Machine-learning estimates, not calculations

hexagonal close-packed Lu(10-11) grown on body-centered cubic Nb(100); ML-estimated r2SCAN+rVV10; W_sep 3.58 J m-2
hexagonal Ti(0001) grown on rhombohedral LiCoO2(0001); ML-estimated r2SCAN+rVV10 (remark: this method failed a lab check: work of separation); W_sep 2.15 J m-2